Machine-learning estimates, not calculations

According to estimated HSE06, a pair made of a manganese atom occupying a hafnium lattice site and a strontium atom occupying a hafnium lattice site in monoclinic hafnium oxide (P21/c) has an association energy (positive if bound) for Mn_Hf[0] + Sr_Hf[1−] → (Mn_Hf-Sr_Hf)[1−] of 1.1 eV.
According to ML-HSE06, a pair made of a lithium atom occupying a zirconium lattice site and a titanium atom occupying a zirconium lattice site in m-zirconia has an association energy (positive if bound) for Li_Zr[1+] + Ti_Zr[0] → (Li_Zr-Ti_Zr)[1+] of 0.31 eV.